Estimates, from a fitted model

For each compound: ML-estimated longitudinal sound velocity [m/s]; ML-estimated Young's modulus [GPa]; ML-estimated highest optical phonon frequency [cm^-1]; ML-estimated mean atomic volume [Å³]; ML-estimated formation enthalpy [eV/atom]
LuNi0.96Os0.04Sb is 4446 152 200 20.0 -0.90
Ba21Ga4Bi18 is 2749 39.7 157 40.2 -0.99
La2SmGaSb4 is 3814 81 180 29.0 -1.07
CsNa2Ge is 2705 13.7 200 37.3 -0.18
Ta0.5La0.5 is 3150 67 143 26.8 0.11
ZrMoCr is 5620 161 339 17.02 -0.03
orthorhombic Ti3IrC4 [Immm] is 7727 381 764 10.23 -0.67
Li6MgCl8 is 4886 43.2 295 18.25 -2.13
Nb0.85V0.15 is 5029 94 237 17.50 -0.02
Eu0.95K0.05Mn2As2 is 4089 81 230 22.9 -0.83
cubic Lu0.96Sc0.04B12 [Fm-3m] is 10596 457 1068 7.99 -0.27
La3Sc5O12 is 7190 213 686 13.15 -3.91
cubic Sr4NaSb3O12 [Im-3m] is 6219 176 816 13.13 -2.48
cubic Zn13.78Cu4.22K8C28 [Pm-3n] is 5191 63 1539 17.83 0.14
Sc4BiO2 is 5391 139 454 16.64 -2.13
Ta0.95Nb0.05 is 4218 180 192 18.02 -0.03
LaFe2 is 3839 67 236 18.41 0.00
Sc2NiCl8 is 3763 30.5 390 24.2 -1.98
CaSb is 4190 58 215 31.5 -1.03
CdIn2SnAs4 is 4105 68 231 27.8 -0.22
BeTiNi2As2 is 5888 178 460 13.16 -0.62
Mg1.9Cd0.1Si0.39Sn0.6Bi0.01 is 5395 82 278 23.9 -0.25
In2TeS4 is 3231 40.6 364 25.6 -0.51
HfMnSb is 4159 142 243 19.37 -0.51